Surrogate-model predictions

| compound | symmetry | system | method | remark | 0/-2 ionization level above the VBM [eV] |
|---|---|---|---|---|---|
| monoclinic HfO2 | P21/c | complex of boron at a hafnium site and an Y_Hf substitution | ML-estimated HSE06 | shallow levels aren't counted | 1.4 |